# Values estimated by a neural network for possibly hypothetical materials (not calculations)

GaAs/Hg0.0625Cd0.5Mg0.4375S0.625Se0.375 on Zn0.0625Cd0.9375S(110); ML-HSE06 + spin-orbit coupling (remark: this method failed a lab check); conduction band offset of Hg0.0625Cd0.5Mg0.4375S0.625Se0.375 with respect to GaAs 0.17 eV
In0.5Ga0.5N/In0.25Al0.5Ga0.25N on Al0.75Ga0.25N(10−10); ML-HSE06 + spin-orbit coupling (remark: this method failed a lab check); conduction band offset of In0.25Al0.5Ga0.25N with respect to In0.5Ga0.5N 0.81 eV
In0.5625Ga0.4375As0.75Sb0.25/In0.5Al0.5As on AlSb(001); ML-HSE06 + spin-orbit coupling (remark: this method failed a lab check); conduction band offset of In0.5Al0.5As with respect to In0.5625Ga0.4375As0.75Sb0.25 0.48 eV
Al0.375Ga0.625P/GaAs0.75Sb0.25 on Al0.375Ga0.625P(001); ML-HSE06 + spin-orbit coupling (remark: this method failed a lab check); conduction band offset of GaAs0.75Sb0.25 with respect to Al0.375Ga0.625P 0.01 eV
Al0.125Ga0.875As0.75P0.25/GaAs on GaAs0.5P0.5(110); ML-HSE06 + spin-orbit coupling (remark: this method failed a lab check); conduction band offset of GaAs with respect to Al0.125Ga0.875As0.75P0.25 -0.14 eV
In0.125Ga0.875As0.625P0.375/Al0.75Ga0.25As0.625P0.375 on In0.625Al0.375P(001); ML-HSE06 + spin-orbit coupling (remark: this method failed a lab check); conduction band offset of Al0.75Ga0.25As0.625P0.375 with respect to In0.125Ga0.875As0.625P0.375 0.07 eV
Al0.75Ga0.25As0.375Sb0.625/In0.125Al0.875As0.3125P0.6875 on GaAs(001); ML-HSE06 + spin-orbit coupling (remark: this method failed a lab check); conduction band offset of In0.125Al0.875As0.3125P0.6875 with respect to Al0.75Ga0.25As0.375Sb0.625 -0.18 eV
Al0.5Ga0.5As0.8125Sb0.1875/GaAs0.8125Sb0.1875 on In0.8125Al0.1875P(001); ML-HSE06 + spin-orbit coupling (remark: this method failed a lab check); conduction band offset of GaAs0.8125Sb0.1875 with respect to Al0.5Ga0.5As0.8125Sb0.1875 -0.49 eV
In0.3125Al0.6875P/AlAs0.5P0.5 on GaAs(001); ML-HSE06 + spin-orbit coupling (remark: this method failed a lab check); conduction band offset of AlAs0.5P0.5 with respect to In0.3125Al0.6875P -0.10 eV
In0.375Al0.625As0.75P0.25/In0.3125Al0.6875As on InAs0.4375P0.5625(110); ML-HSE06 + spin-orbit coupling (remark: this method failed a lab check); conduction band offset of In0.3125Al0.6875As with respect to In0.375Al0.625As0.75P0.25 0.02 eV
Ge0.9375Sn0.0625/GaAs0.625Sb0.375 on GaAs(001); ML-HSE06 + spin-orbit coupling (remark: this method failed a lab check); conduction band offset of GaAs0.625Sb0.375 with respect to Ge0.9375Sn0.0625 0.15 eV
In0.875Al0.125As/In0.25Ga0.75Sb on GaSb(001); ML-HSE06 + spin-orbit coupling (remark: this method failed a lab check); conduction band offset of In0.25Ga0.75Sb with respect to In0.875Al0.125As 0.63 eV